# Output of a DFT surrogate for known or invented materials

[ML-r2SCAN+rVV10] (SiO2)0.813(B2O3)0.099(CaO)0.088 glass (remark: a learned potential made the glass): mass density ρm = 2.2 g/cm³
[ML-r2SCAN+rVV10] (Ta2O5)0.53(Nb2O5)0.26(Bi2O3)0.21 glass (remark: a learned potential made the glass): mass density ρm = 6.9 g/cm³
[ML-r2SCAN+rVV10] Ge14Sb25S61 glass (remark: a learned potential made the glass): mass density ρm = 3.6 g/cm³
[ML-r2SCAN+rVV10] Zr0.81Si0.19O1.15N0.567 glass (remark: a learned potential made the glass): mass density ρm = 5.1 g/cm³
[ML-r2SCAN+rVV10] (SnO2)0.753(Al2O3)0.124(WO3)0.124 glass (remark: a learned potential made the glass): mass density ρm = 6.1 g/cm³
[ML-r2SCAN+rVV10] amorphous As43Zn40Ti17 oxide (remark: a learned potential made the glass): mass density ρm = 4.7 g/cm³
[ML-DFT-r2SCAN] amorphous Mo54Si22Al24 (remark: a learned potential made the glass): mass density ρm = 7.1 g/cm³
[ML-r2SCAN+rVV10] amorphous Hf67Zr23Al10 oxide (remark: a learned potential made the glass): mass density ρm = 8.1 g/cm³
[ML-r2SCAN+rVV10] In32Si41As27 glass (remark: a learned potential made the glass): mass density ρm = 5.1 g/cm³
[ML-r2SCAN+rVV10] amorphous Ge67Al22Hf11 oxynitride with 14% N (remark: a learned potential made the glass): mass density ρm = 4.7 g/cm³
[ML-r2SCAN+rVV10] amorphous Zn54Ge32Al14 oxide (remark: a learned potential made the glass): mass density ρm = 4.8 g/cm³
[ML-r2SCAN+rVV10] (K2O)0.333(B2O3)0.252(SiO2)0.374(Al2O3)0.041 glass (remark: a learned potential made the glass): mass density ρm = 2.2 g/cm³
[ML-r2SCAN+rVV10] Ga30Ge24Te31Se15 glass (remark: a learned potential made the glass): mass density ρm = 5.2 g/cm³
[ML-r2SCAN+rVV10] Ge10Si29Se61 glass (remark: a learned potential made the glass): mass density ρm = 3.5 g/cm³
[ML-r2SCAN+rVV10] (La2O3)0.379(SrO)0.621 glass (remark: a learned potential made the glass): mass density ρm = 5.3 g/cm³
[ML-r2SCAN+rVV10] amorphous Hf81Ti19 oxide (remark: a learned potential made the glass): mass density ρm = 8.6 g/cm³
[ML-r2SCAN+rVV10] (SnO2)0.403(ZnO)0.34(In2O3)0.132(Ga2O3)0.126 glass (remark: a learned potential made the glass): mass density ρm = 6.2 g/cm³
[ML-r2SCAN+rVV10] Ge29Sb18Te53 glass (remark: a learned potential made the glass): mass density ρm = 5.7 g/cm³
[ML-r2SCAN+rVV10] Al31Te61Se8 glass (remark: a learned potential made the glass): mass density ρm = 4.8 g/cm³
[ML-r2SCAN+rVV10] (SnO2)0.59(HfO2)0.41 glass (remark: a learned potential made the glass): mass density ρm = 7.7 g/cm³
[ML-r2SCAN+rVV10] a-SiTiNaOx (Si:Ti:Na = 81:11:8) (remark: a learned potential made the glass): mass density ρm = 2.3 g/cm³
[ML-r2SCAN+rVV10] Ti15Se77S8 glass (remark: a learned potential made the glass): mass density ρm = 4.1 g/cm³
[ML-r2SCAN+rVV10] Ge18Te28S54 glass (remark: a learned potential made the glass): mass density ρm = 3.7 g/cm³
[ML-r2SCAN+rVV10] (SiO2)0.592(K2O)0.254(P2O5)0.155 glass (remark: a learned potential made the glass): mass density ρm = 2.4 g/cm³
[ML-r2SCAN+rVV10] Sb10Te25Se65 glass (remark: a learned potential made the glass): mass density ρm = 5.0 g/cm³
[ML-r2SCAN+rVV10] (SnO2)0.727(Ga2O3)0.136(ZnO)0.136 glass (remark: a learned potential made the glass): mass density ρm = 6.3 g/cm³
[ML-r2SCAN+rVV10] (ZnO)0.765(In2O3)0.235 glass (remark: a learned potential made the glass): mass density ρm = 6.2 g/cm³
[ML-r2SCAN+rVV10] amorphous Fe96Sr4 oxide (remark: a learned potential made the glass): mass density ρm = 5.1 g/cm³
[ML-r2SCAN+rVV10] (Y2O3)0.437(Al2O3)0.244(SiO2)0.319 glass (remark: a learned potential made the glass): mass density ρm = 4.2 g/cm³
[ML-r2SCAN+rVV10] (In2O3)0.681(HfO2)0.319 glass (remark: a learned potential made the glass): mass density ρm = 7.4 g/cm³
[ML-r2SCAN+rVV10] amorphous Ge44Sb15Si24Te17 (remark: a learned potential made the glass): mass density ρm = 5.0 g/cm³
[ML-r2SCAN+rVV10] amorphous Nb40Hf38Si22 oxide (remark: a learned potential made the glass): mass density ρm = 5.5 g/cm³